Surrogate-model predictions

When the As–Co complex (As_Hf–Co_i) in ferroelectric orthorhombic HfO2 is calculated with ML-HSE06, the pair binding energy (energy cost of separating the pair) for (As_Hf–Co_i)^3- formed from As_Hf^3- + Co_i^0 is 1.27 eV.